Surrogate-model predictions

formula  functional  remark  work per unit area to separate the interface into two free surfaces [J m⁻²]
PdHg(111) (P4/mmm) on an Ag2ZnSiS4(010) (Pc) substrate  ML-predicted r²SCAN+rVV10  this method failed a lab check: work of separation  1.1
TaAs(001) (I41md) on a ZrH2(101) (I4/mmm) substrate  ML-predicted r²SCAN+rVV10  -  3.04
ScF3(100) (Pm-3m) on a ZnSe(100) (F-43m) substrate  ML-predicted r²SCAN+rVV10  -  0.91
Cu3Au(100) (Pm-3m) on a MgB2(0001) (P6/mmm) substrate  ML-predicted r²SCAN+rVV10  -  4.18